Surrogate-model predictions

{"formula": "Rh(111) on Ta-ended Ta2AlC(0001) (211 MAX structure)", "xc": "ML-r2SCAN+rVV10", "remark": "this method has passed no lab check, and failed one on pairs that react", "work of separation [J/m²]": 6.19}